Estimates, from a fitted model

# ML-estimated bandgap [electron-volts]
CsHf0.26W1.74O6: 3.44
Rb5Ag13Se9: 0.98
RbTaPbS4: 1.71
RbSrAsO4: 5.34
LiAlI0.75Cl3.25 (P2_1/c, No. 14): 5.95
In2Bi3S7Cl: 1.54
GeO: 1.97
RbFe0.82HgSb0.18Se3: 1.30
Mn(BrO3)2: 2.60
KCuTiSe3 (Cmcm): 0.46
NaNdGeSe4: 2.24
Tm4Ti3O12: 3.71
LaTeP (P4/nmm, No. 129): 0.62
CrAs3O9: 3.10
Ba2Eu2SnAs4S12: 1.81
LaCd4B3O10: 3.75